# A fitted model's guesses for known or invented materials

CoYS$_{2}$ (space group R$\bar{3}$m, #166); ML-r²SCAN; K$_{0}$: 78 GPa
InGe$_{3}$P (space group Imm2, #44); ML-r²SCAN+rVV10; K$_{0}$: 70 GPa
MgTiRu2 (space group Fm-3m); ML-r²SCAN; K$_{0}$: 181 GPa
PtBi (space group P2$_{1}$/c, #14); ML-GGA-PBEsol; K$_{0}$: 118 GPa